These calculated values have been blurred a little, so none is exact.

In the approximate r2SCAN description of a Si substitutional on Ga adjacent to a N substitutional on O (Si_{Ga}–N_{O}) in monoclinic gallium oxide, the minimum computed energy of the pair at 3.4 Å relative to the pair at its shortest separation (total charge 0) is about -0.1 eV.
Note on a F substitutional on N adjacent to a B substitutional on Ga (F_{N}–B_{Ga}) in gallium nitride: minimum computed energy of the pair at 4.54 Å relative to the pair at its shortest separation (total charge +2) with approximate r2SCAN is about 1.00 eV.
According to approximate r2SCAN, the minimum computed energy of the pair at 4.56 Å relative to the pair at its shortest separation (total charge 0) for a Cu substitutional on Zn adjacent to an Al substitutional on Zn (Cu_{Zn}–Al_{Zn}) in zinc oxide equals 0.2 eV.
For a Li substitutional on Ga adjacent to a Li substitutional on Ga (Li_{Ga}–Li_{Ga}) in β-gallium oxide (remark: Li_Ga–Li_Ga(-4) may not be converged), the minimum computed energy of the pair at 4.34 Å relative to the pair at its shortest separation (total charge -4) at the approximate r2SCAN level of theory is -0.24 eV.
Entry for an Y substitutional on Hf adjacent to a F substitutional on O (Y_{Hf}–F_{O}) in hafnium silicate (No. 141): approximate r2SCAN minimum computed energy of the pair at 4.35 Å relative to the pair at its shortest separation (total charge 0) = about 0.3 eV.
Based on approximate r2SCAN, the minimum computed energy of the pair at 4.97 Å relative to the pair at its shortest separation (total charge +3) for Hf on Y's site next to a vacancy of O in cubic Y2O3 (Ia-3) is estimated at about -0.03 eV.
Within the approximate r2SCAN approximation, the minimum computed energy of the pair at 4.37 Å relative to the pair at its shortest separation (total charge -4) for a vacant Al site adjacent to a Mg substitutional on Al (Va_{Al}–Mg_{Al}) in aluminum nitride (remark: Mg_Al–v_Al(-4) may not be converged; Mg_Al–v_Al can rearrange into a lower defect) takes the value -0.31 eV.
System: a Si substitutional on As adjacent to a Ga antisite on the As site (Si_{As}–Ga_{As}) in gallium arsenide; functional: approximate r2SCAN; minimum computed energy of the pair at 5.67 Å relative to the pair at its shortest separation (total charge -3): about -0.04 eV.
Entry for Mg on Al's site next to a vacancy of Al in rhombohedral LaAlO3 (R-3c): approximate r2SCAN minimum computed energy of the pair at 5.36 Å relative to the pair at its shortest separation (total charge -4) = about -0.4 eV.
In the approximate r2SCAN description of Al on Ge's site next to Al on Ge's site in diamond-cubic Ge (Fd-3m), the minimum computed energy of the pair at 4.71 Å relative to the pair at its shortest separation (total charge -2) is about -0.4 eV.
Using approximate r2SCAN, we find that the minimum computed energy of the pair at 3.88 Å relative to the pair at its shortest separation (total charge -4) for a C substitutional on O adjacent to a C substitutional on O (C_{O}–C_{O}) in monoclinic zirconia (No. 14) (remark: a level of C_O–C_O may be missing) is -0.2 eV.
The approximate r2SCAN data give the minimum computed energy of the pair at 3.97 Å relative to the pair at its shortest separation (total charge 0) for a Si substitutional on B adjacent to a C substitutional on As (Si_{B}–C_{As}) in cubic boron arsenide (No. 216) as 1.30 eV.
For a N substitutional on O adjacent to a Ga substitutional on Ge (N_{O}–Ga_{Ge}) in argutite (germanium dioxide), approximate r2SCAN gives the minimum computed energy of the pair at 3.93 Å relative to the pair at its shortest separation (total charge -2) as about -0.7 eV.
The approximate r2SCAN prediction for the minimum computed energy of the pair at 3.56 Å relative to the pair at its shortest separation (total charge 0) of substitutional B adjacent to substitutional As (B_{C}–As_{C}) in cubic diamond (carbon) is about 0.12 eV.
The table lists the approximate r2SCAN minimum computed energy of the pair at 3.75 Å relative to the pair at its shortest separation (total charge +2) for a vacant O site adjacent to a Ge substitutional on Zr (Va_{O}–Ge_{Zr}) in m-zirconia as 0.89 eV.
Method: approximate r2SCAN; property: minimum computed energy of the pair at 5.55 Å relative to the pair at its shortest separation (total charge -1); structure: a Ga substitutional on Si adjacent to a C substitutional on Si (Ga_{Si}–C_{Si}) in zinc-blende SiGe (ordered alloy) (remark: C_Si–Ga_Si(-1) can rearrange into a lower defect); value: 0.1 eV.
